Estimates, from a fitted model

Columns: ML-estimated band gap E_g [electron-volts]; ML-estimated energy of formation [eV/at.]; ML-estimated linear thermal expansion coefficient [10⁻⁶/K]; ML-estimated compression modulus [GPa]
In0.4Pr1.6O3 | 4.0, -3.35, 10, 137
Hg2AsBr | 1.8, -0.26, 30, 27.2
CuCSNI0.038Br0.002 | 3.8, 0.16, 14, 38.2
MgV2Se5.49S0.51 | 0.50, -0.85, 15, 44.1
H12N3O6Ti | 4.2, -1.03, 23, 27.3
HgAg2GeSe4 | 1.0, -0.23, 5.6, 47.0
Hf0.95Zr0.05Se2 (hafnium zirconium selenide) | 1.2, -1.48, 13, 35.9
Mn0.04Fe0.96CuO2 (manganese iron copper oxide) | 1.3, -1.34, 7.0, 151
Mg0.79Zn0.21S | 4.5, -1.57, 6.9, 63
Yb2ZnS4 | 2.6, -1.81, 9, 73
Cs3InS3 (cesium indium sulfide) | 3.3, -1.31, 26, 17.6
C2/m Ge0.4Si0.6As | 1.1, -0.13, 12, 37.5
Rb2Si1.8Ge0.2S5 | 3.5, -1.20, 25, 16.5
RbIrB3O7 | 2.4, -2.13, 16, 45.9
SrEr2S4 (strontium erbium sulfide) | 3.0, -2.40, 12, 70
Ba4As3S7.84Se0.16Cl | 2.3, -1.45, 18, 31.8
Pc Li0.8ZnAg1.2SnS4 | 2.2, -0.71, 8, 49.8
Pt0.6Be0.4Se | 1.1, -0.55, 9, 88
NaCs2Fe0.85Au0.15Cl6 | 2.0, -1.81, 30, 21.1
LiZr3(YS3)4 | 2.0, -2.07, 12, 68
Ca2SnTe4 (calcium tin telluride) | 0.78, -1.07, 16, 27.1
InBr0.9I0.1 | 2.0, -0.70, 29, 18.7
Li3Al0.96Hf0.04P2 | 2.4, -0.85, 16, 47.9
B0.95Si0.05 | 2.0, -0.06, 6.4, 191